{"formula": "Sr8Y3Ga2Bi3Au2Se21", "sg": "C2/m, monoclinic", "xc": "ML-r2SCAN+rVV10 and r2SCAN", "electron Frohlich coupling": 1.56}
{"formula": "AlSiF7", "sg": "R3c, rhombohedral", "xc": "ML-r²SCAN", "electron Frohlich coupling": 3.20}
{"formula": "Al10P6Se3S3", "sg": "P1, triclinic", "xc": "ML-r²SCAN", "electron Frohlich coupling": 0.58}
{"formula": "Sr3In2P4", "sg": "P-62c, hexagonal", "xc": "ML-r²SCAN", "electron Frohlich coupling": 0.56}
{"formula": "Sr2Ca3Y2Si2O15", "sg": "Pca21", "xc": "ML-r²SCAN", "electron Frohlich coupling": 5.9}
{"formula": "Al9Ga3TcSb13", "sg": "P-43m, cubic", "xc": "ML-r2SCAN+rVV10 and r2SCAN", "electron Frohlich coupling": 0.104}
{"formula": "Ra2Ge3O8", "sg": "C2/m, monoclinic", "xc": "ML-r²SCAN", "electron Frohlich coupling": 2.01}
{"formula": "Pb5ZrGe4O15", "sg": "Cmm2", "xc": "ML-r²SCAN", "electron Frohlich coupling": 2.26}
{"formula": "Cs2LiHoCl6", "sg": "Fm-3m, cubic", "xc": "ML-r2SCAN+rVV10 and r2SCAN", "electron Frohlich coupling": 6.6}
{"formula": "LaHfP2O9", "sg": "Pa-3, cubic", "xc": "ML-r²SCAN", "electron Frohlich coupling": 5.7}
{"formula": "cubic perovskite CsSrF3", "xc": "ML-r²SCAN", "electron Frohlich coupling": 5.9}
{"formula": "BeAl4Sb4S", "sg": "R3m, rhombohedral", "xc": "ML-r2SCAN+rVV10 and r2SCAN", "electron Frohlich coupling": 0.184}
{"formula": "Ba2CrO5", "sg": "C2/m, monoclinic", "xc": "ML-r²SCAN", "electron Frohlich coupling": 11.0}
{"formula": "CaBi2GeO6", "sg": "R3", "xc": "ML-r²SCAN", "electron Frohlich coupling": 2.66}
{"formula": "ScWN3", "sg": "P2_1/m, monoclinic", "xc": "ML-r²SCAN", "electron Frohlich coupling": 1.02}
{"formula": "La5CuS8", "sg": "I-4, tetragonal", "xc": "ML-r²SCAN", "electron Frohlich coupling": 1.67}
{"formula": "NaLiSc2S4", "sg": "Fmm2, orthorhombic", "xc": "ML-r²SCAN", "electron Frohlich coupling": 1.68}
{"formula": "RbNaY2S4", "sg": "I4_1/a, tetragonal", "xc": "ML-r²SCAN", "electron Frohlich coupling": 2.22}
{"formula": "TaSi2Ag3Se4S3", "sg": "Pbca, orthorhombic", "xc": "ML-r²SCAN", "electron Frohlich coupling": 1.48}
{"formula": "Fr2NaAlF6", "sg": "P1, triclinic", "xc": "ML-r²SCAN", "electron Frohlich coupling": 4.1}
{"formula": "Li9Al2PS3N2", "sg": "P1, triclinic", "xc": "ML-r²SCAN", "electron Frohlich coupling": 1.54}
{"formula": "LuWO4Cl", "sg": "P21", "xc": "ML-r²SCAN", "electron Frohlich coupling": 4.8}
{"formula": "Ba2Zn6In6Te12Se5", "sg": "I-4", "xc": "ML-r2SCAN+rVV10 and r2SCAN", "electron Frohlich coupling": 0.65}
{"formula": "Cu2MnSiTe4", "sg": "I-42m, tetragonal", "xc": "ML-r²SCAN", "electron Frohlich coupling": 0.210}
{"formula": "NaZnVO4", "sg": "Cmcm", "xc": "ML-r²SCAN", "electron Frohlich coupling": 7.3}
{"formula": "Pd2GeBr6", "sg": "C2/m, monoclinic", "xc": "ML-r2SCAN+rVV10 and r2SCAN", "electron Frohlich coupling": 1.51}
{"formula": "Ra2BiAlO6", "sg": "P2_1/c, monoclinic", "xc": "ML-r²SCAN", "electron Frohlich coupling": 1.31}
{"formula": "PtGeTe", "sg": "Pca2_1, orthorhombic", "xc": "ML-r²SCAN", "electron Frohlich coupling": 0.101}
{"formula": "NaSrMg2TcO7", "sg": "I4/m, tetragonal", "xc": "ML-r²SCAN", "electron Frohlich coupling": 3.50}
{"formula": "YLiSrF6", "sg": "P4_2nm, tetragonal", "xc": "ML-r²SCAN", "electron Frohlich coupling": 4.8}
{"formula": "BaCdSnTe4", "sg": "Aem2", "xc": "ML-r2SCAN+rVV10 and r2SCAN", "electron Frohlich coupling": 0.74}
{"formula": "Hf2Cu3I9F2", "sg": "P1, triclinic", "xc": "ML-r2SCAN+rVV10 and r2SCAN", "electron Frohlich coupling": 2.45}